Compound & Symmetry & System & Theory & Remark & E(-/0) - E$_{VBM}$ [eV] \\
\hline
C$_{8}$H$_{4}$F$_{3}$N & P2$_{1}$/c & O$_{\mathrm{F}}$ & ML-r2SCAN+rVV10 with HSE06 band edges & further charges may be stable & 1.96 \\
Ag$_{2}$CdGeSe$_{3}$S & Cm & V$_{\mathrm{Se}}$ & ML-HSE06 & further charges may be stable & 0.93 \\
MgSeO$_{4}$ & Cmcm & N$_{\mathrm{O}}$ & ML-HSE06 & further charges may be stable & 2.90 \\
Te2Se & P63mc & Te vacancy & ML-HSE06 & further charges may be stable & 0.38 \\
Cd$_{2}$SnGeP$_{4}$ & I$\bar{4}$ & Li$_{\mathrm{Cd}}$ & ML-DD-RSH-CAM & further charges may be stable & 0.00 \\
BiTa$_{7}$O$_{19}$ & P$\bar{6}$c2 & W$_{\mathrm{Ta}}$ & ML-HSE06 & further charges may be stable & 3.74 \\
tilasite (CaMg(AsO$_{4}$)F) & - & Mo$_{\mathrm{As}}$ & ML-HSE06 & further charges may be stable & 5.91 \\
BaIn$_{2}$O$_{4}$ & P2$_{1}$/c & K$_{\mathrm{Ba}}$ & ML-r2SCAN with HSE06 band edges & further charges may be stable & 0.71 \\
Ba$_{3}$Hf$_{2}$TiSe$_{6}$S$_{3}$ & Pc & Co$_{\mathrm{Hf}}$ & ML-r2SCAN with HSE06 band edges & further charges may be stable & 0.30 \\
WMoS4 & Cmm2 & Te on S's site & ML-r2SCAN+rVV10 with HSE06 band edges & further charges may be stable & 1.54 \\
BiB$_{3}$O$_{6}$ & P2$_{1}$/c & N$_{\mathrm{O}}$ & ML-r2SCAN with HSE06 band edges & further charges may be stable & 2.08 \\
Sr$_{5}$Sb$_{4}$ & Cmce & C$_{\mathrm{Sb}}$ & ML-r2SCAN+rVV10 with HSE06 band edges & further charges may be stable & 0.27 \\